# Properties predicted by machine learning for real and hypothetical materials (not calculations)

ML-r²SCAN run on SrAgF4 in C2/m, 300 K finished: monoisotopic lattice thermal conductivity = 3.2 W/m-K
ML-r²SCAN run on BaCaGe in Pnma finished: lattice contribution to the thermal conductivity at 300 K (directional average, single isotope per element, r2SCAN + BTE) = 1.5 W/m-K
ML-r²SCAN run on Nd3TaO7 in C2221, 300 K finished: monoisotopic lattice thermal conductivity = 2.8 W/m-K
ML-r²SCAN run on LiRa2PO2N2 in Cmc21, 300 K finished: monoisotopic lattice thermal conductivity = 2.3 W/m-K
ML-r²SCAN+U run on MnSnSi2O6 in C2/c, 300 K finished: monoisotopic lattice thermal conductivity = 3.0 W/m-K
ML-r²SCAN run on TiVN3 in C2/c, temperature: 300 finished: lattice contribution to the thermal conductivity at 300 K (directional average, single isotope per element, r2SCAN + BTE) = 7 W/m-K
ML-r²SCAN run on MnCuO2 in Ima2 finished: lattice contribution to the thermal conductivity at 300 K (directional average, single isotope per element, r2SCAN + BTE) = 11 W/m-K
ML-r²SCAN run on Sc3RhO6 in R-3, 300 K finished: monoisotopic lattice thermal conductivity = 17 W/m-K
ML-r²SCAN+rVV10 run on Be7SnTe8 in P3m1, at 300 K finished: monoisotopic lattice thermal conductivity = 15 W/m-K
ML-r²SCAN+rVV10 run on CdMg2Se3 in Cc, 300 K finished: monoisotopic lattice thermal conductivity = 6 W/m-K
ML-r²SCAN run on Lu3BS6 in I-42d finished: lattice contribution to the thermal conductivity at 300 K (directional average, single isotope per element, r2SCAN + BTE) = 1.9 W/m-K
ML-r²SCAN run on NaH in Fm-3m, at 300 K finished: monoisotopic lattice thermal conductivity = 15 W/m-K
ML-r²SCAN+rVV10 run on LaAlGe2O7 in P21/c finished: lattice contribution to the thermal conductivity at 300 K (directional average, single isotope per element, r2SCAN + BTE) = 5 W/m-K
ML-r²SCAN run on GdLuAcO3N in Pnma, 300 K finished: monoisotopic lattice thermal conductivity = 4 W/m-K
ML-r²SCAN run on KNaGdNbO5 in P4/nmm, at 300 K finished: monoisotopic lattice thermal conductivity = 2.6 W/m-K
ML-r²SCAN+U run on Ba2CeMnO5 in Cmc21, 300 K finished: monoisotopic lattice thermal conductivity = 2.4 W/m-K
ML-r²SCAN run on Pb4Lu2O7 in P21, 300 K finished: monoisotopic lattice thermal conductivity = 1.5 W/m-K
ML-r²SCAN+U run on FeAlSi4O11 in P1, 300 K finished: monoisotopic lattice thermal conductivity = 5 W/m-K
ML-r²SCAN+rVV10 run on Mo2Se3S in P1, temperature: 300 finished: lattice contribution to the thermal conductivity at 300 K (directional average, single isotope per element, r2SCAN + BTE) = 31 W/m-K
ML-r²SCAN run on CSeS in I-4, temperature: 300 finished: lattice contribution to the thermal conductivity at 300 K (directional average, single isotope per element, r2SCAN + BTE) = 5 W/m-K
ML-r²SCAN run on RbGaO2 in P63/mmc finished: lattice contribution to the thermal conductivity at 300 K (directional average, single isotope per element, r2SCAN + BTE) = 7 W/m-K
ML-r²SCAN run on Mg3(AsO4)2 in Pmn21, 300 K finished: monoisotopic lattice thermal conductivity = 8 W/m-K
ML-r²SCAN+rVV10 run on SrInAlSe4 in P4/nbm, 300 K finished: monoisotopic lattice thermal conductivity = 2.3 W/m-K
ML-r²SCAN run on PmDySe3 in Pnma finished: lattice contribution to the thermal conductivity at 300 K (directional average, single isotope per element, r2SCAN + BTE) = 1.7 W/m-K